ML estimates (not simulated directly).

1. CaAl₂Te₄ in I422, V_Te×, Te-rich: ML-DFT-r2SCAN formation enthalpy 2.48 eV
2. La₃Pd₂Pt₂Si₄ in Immm, V_Pt×, Pt-rich: ML-DFT-r2SCAN formation enthalpy 2.66 eV
3. Ru15Cl8V14 in Pc, neutral V vacancy, V-rich: ML-DFT-r2SCAN formation enthalpy 1.59 eV
4. Sr₅Mo₂O₁₀ in Cc, V_O×, O-rich: ML-r2SCAN+U formation enthalpy 4.39 eV
5. CaYAg₃Ru₃ in Cmcm, V_Ca×, Ca-rich: ML-DFT-r2SCAN formation enthalpy 2.78 eV
6. Ca₂Cd₂P₂S in R3̄m, V_S×, S-rich: ML-r2SCAN+rVV10 formation enthalpy 5.44 eV
7. Li₂CaO₂ in P3̄m1, V_O×, O-rich: ML-DFT-r2SCAN formation enthalpy 7.19 eV
8. BaAg(SeO4)2 in P-1, neutral O vacancy, O-rich: ML-DFT-r2SCAN formation enthalpy 0.75 eV
9. Ba₃Sc₄O₉ in R3̄m, V_O×, O-rich: ML-DFT-r2SCAN formation enthalpy 6.57 eV
10. CsMnIO6 in P312, neutral O vacancy, O-rich: ML-DFT-r2SCAN formation enthalpy 1.73 eV
11. Ca₂NiMoS₆ in Pmma, V_S×, S-rich: ML-DFT-r2SCAN formation enthalpy 1.01 eV
12. Hf₇ZrO₁₆ in Fm3̄m, V_O×, O-rich: ML-DFT-r2SCAN formation enthalpy 6.18 eV